Formula, Space group, Theory, Lattice contribution to the permittivity ε_latt
Ra3Sc2SiSO7, "P-4, No. 81", ML-r2SCAN, 13
MoSbOF9, "P2_1/c, No. 14", ML-r2SCAN and r2SCAN+rVV10, 2.4
ScCu2Si4Ge2P9, P21, ML-r2SCAN, 2.4
lead calcium fluoride Pb3CaF8, "I4/mmm, No. 139", ML-r2SCAN, 20
Na2SrP4O12, "P4/nbm, No. 125", ML-r2SCAN, 4.1
cubic pyrochlore scandium digermanate, -, ML-r2SCAN, 21
Zn4Al6O12S, I-43m, ML-r2SCAN, 3.4
magnesium iron telluride Mg4FeTe5, "I-4, No. 82", ML-r2SCAN+rVV10 and HSE06, 2.2
SrCaSi3PdO9, "I-42m, No. 121", ML-PBEsol+U, 4.2
RbLiNp2S2O2, "Fmm2, No. 42", ML-r2SCAN and r2SCAN+rVV10, 9
Hf3WN6, Cmc21, ML-r2SCAN, 17
rubidium dysprosium zinc selenide RbDyZnSe3, "Cmcm, No. 63", ML-r2SCAN and r2SCAN+rVV10, 6
potassium palladium selenide KPdSe, "P2_1/c, No. 14", ML-r2SCAN, 3.7
strontium vanadium sulfide Sr5V3S13, "P6_3/m, No. 176", ML-r2SCAN and HSE06, 6
magnesium indium gallium selenide MgInGaSe4, "I-4, No. 82", ML-r2SCAN and r2SCAN+rVV10, 3.0
rubidium gold sulfide Rb3AuS2, "Ibam, No. 72", ML-r2SCAN, 3.3